## CdPbAs$_{8}$ in R-3c
ML-r2SCAN results
T$_{vis}$ of a 10 nm film: 23 %

## YCu4Zn in F-43m
ML-r2SCAN results
T$_{vis}$ of a 10 nm film: 20 %

## LaAg$_{3}$ in Cmcm
ML-r2SCAN results
T$_{vis}$ of a 10 nm film: 37 %

## Mg$_{2}$MnHg$_{18}$Ir$_{12}$ in I-42m
ML-r2SCAN results
T$_{vis}$ of a 10 nm film: 24 %

## Ca6CeAl2Zn in P-4m2
ML-r2SCAN results
T$_{vis}$ of a 10 nm film: 40 %

## Cr$_{3}$Au$_{2}$Si$_{2}$ in R3m
ML-r2SCAN results
T$_{vis}$ of a 10 nm film: 23 %

## MnZn$_{2}$Ga$_{3}$Co$_{2}$Cu$_{2}$Ni$_{2}$ in F-43m
ML-r2SCAN results
T$_{vis}$ of a 10 nm film: 31 %

## WGaInC in P-6m2
ML-r2SCAN results
T$_{vis}$ of a 10 nm film: 26 %

## SrGa$_{2}$Sb$_{2}$ in R-3m
ML-r2SCAN+rVV10 results
T$_{vis}$ of a 10 nm film: 25 %

## Al$_{2}$Pt$_{3}$Si$_{5}$ in Cmc2$_{1}$
ML-r2SCAN results
T$_{vis}$ of a 10 nm film: 23 %

## Ta$_{2}$Nb$_{6}$Os$_{9}$Ru$_{13}$ in P-62c
ML-r2SCAN results
T$_{vis}$ of a 10 nm film: 11 %

## FeRh$_{2}$Pt$_{2}$ in C2/m
ML-r2SCAN results
T$_{vis}$ of a 10 nm film: 12 %

## Ba4Ca2Cu4Ge9Ru2 in P-31m
ML-r2SCAN results
T$_{vis}$ of a 10 nm film: 32 %

## TaNb$_{2}$WC$_{2}$S$_{4}$ in P4/mmm
ML-r2SCAN+rVV10 results
T$_{vis}$ of a 10 nm film: 36 %

## Y2Ca2Al3 in C2/m
ML-r2SCAN results
T$_{vis}$ of a 10 nm film: 31 %

## Mo3Li4 in Ibam
ML-r2SCAN results
T$_{vis}$ of a 10 nm film: 19 %